Estimates for ideal, clean interfaces

hexagonal YCu5(10-10)/hexagonal molybdenum monocarbide (11-20) interface | estimated r2SCAN+rVV10 | work of separation 3.6 J/m²
P4/mbm V3B2(110) on I4/mmm WSi2(110) | estimated r2SCAN+rVV10 | work of separation 4.9 J/m²